Estimated by a model fitted to DFT

At the estimated HSE06 level, P migration by the interstitial mechanism in HfO2 [P21/c] (monoclinic, charge +3) shows a migration barrier of 2.83 eV. At the surrogate HSE06 level, the palladium–magnesium complex (Pd_Si–Mg_Si) in 4H-SiC (remark: shallow levels aren't counted) shows a (2-/-) thermodynamic transition level above the valence band edge of 1.36 eV.